These calculated values have been blurred a little, so none is exact

formula; space group; system; method; remark; result
monoclinic ZrO₂; P2₁/c, #14; vacancy-mediated N diffusion on the O sublattice, +1 charge state; approximate HSE06; -; migration barrier (within the (1 0 0) plane) 2.55 eV
bulk 2H-MoS₂; P6₃/mmc, #194; vacancy-mediated N diffusion on the S sublattice, +1 charge state; approximate r2SCAN; In r2SCAN, at the highest saddle, a mostly empty level lies below the host's valence edge, so the defect may not quite hold this charge there; migration barrier (within the (0 0 1) plane) 3.01 eV